Surrogate-model predictions

| crystal | symmetry | case | theory | migration barrier [eV] |
|---|---|---|---|---|
| 4H-SiC | P63mc | diffusion of silicon-site lanthanum via silicon vacancies, q = +3 | surrogate HSE06 | 5.6 |
| Mo | Im-3m | Hf migration by the vacancy mechanism, bcc, on Mo's site, paired with a vacancy of Mo | estimated r²SCAN | 1.57 |